| Compound | Symmetry | Functional | Remark | Estimated bandgap energy [eV] |
|---|---|---|---|---|
| Ni10Ag3As3Pt5 | P4/mmm, No. 123 | ML-HSE06 | - | 0.00 |
| Rb2CdMg2GeTe2 | R-3m | ML-HSE06 | - | 1.00 |
| Cl2LuPaO6 | P1, No. 1 | ML-HSE06 | - | 3.75 |
| gadolinium iodide | Pmmn, No. 59 | ML-HSE06 | - | 3.04 |
| YGaTe3 | C2/m, No. 12 | ML-G0W0 with spin-orbit coupling | - | 1.17 |
| Rb8Na2Y14Ag3Te14As9 | P6_3/mmc, No. 194 | ML-HSE06 | - | 0.99 |
| Pb2MnTaO6 | C2/m, No. 12 | ML-HSE06 | - | 2.52 |
| Sb2OF8 | Pbam, No. 55 | ML-HSE06 | - | 4.61 |
| HfRu7W16O64 | C2/m, No. 12 | ML-HSE06 | - | 0.92 |
| CdIn10Hg2Se18S | C2/m, No. 12 | ML-HSE06 | - | 0.81 |
| S24INF2 | P4_2nm, No. 102 | ML-HSE06 | - | 2.83 |
| Sr4HfTiGe2O12 | P3_221, No. 154 | ML-HSE06 | - | 4.39 |
| Mg7Sn2Bi2 | R-3m, No. 166 | ML-HSE06 | - | 0.05 |
| NiWO(PO4)2 | Pnma, No. 62 | ML-HSE06 | - | 3.31 |
| Sr3SnTe4 | R-3m, No. 166 | ML-HSE06 | - | 2.04 |
| YMo3O6 | P-62m | ML-HSE06 | - | 1.24 |
| CdMg4O5 | P-4m2, No. 115 | ML-HSE06 | - | 3.10 |
| KSc3O5 | P2_1/m, No. 11 | ML-HSE06 | - | 5.42 |
| C13H9F2NO | P-1, No. 2 | ML-HSE06 | - | 3.64 |
| Sr4Tb2NiRuO12 | P21/c | ML-HSE06 | 4f levels left out | 1.05 |
| Rb2Li6VP2N2O7 | C2/c | ML-HSE06 | - | 3.51 |
| InMoS2 | P2/m, No. 10 | ML-HSE06 | - | 0.00 |
| AlGaTe5 | Ibam, No. 72 | ML-HSE06 | - | 1.10 |
| CuHf7Zr8O32 | Fmm2, No. 42 | ML-HSE06 | - | 2.17 |